Estimated by a model fitted to DFT

P4/mmm MnPt(101) on P42/mnm MoO2(100) was studied in ML-predicted r2SCAN+rVV10, where its work of separation equals 1.62 J/m². Within ML-predicted r2SCAN+rVV10, C(111) (Fd-3m)/SrZnO₂(100) (Pnma) is found to have a work of separation of 1.5 J/m². I4/mmm Pa(110) on P4/nmm AgLaOS(001) was studied in ML-predicted r2SCAN+rVV10 (remark: this method failed a lab check: work of separation), where its work of separation equals 2.76 J/m². P6/mmm ThNi2(10-11) on P-421c Pd4Se(110) was studied in ML-predicted r2SCAN+rVV10, where its work of separation equals 3.85 J/m².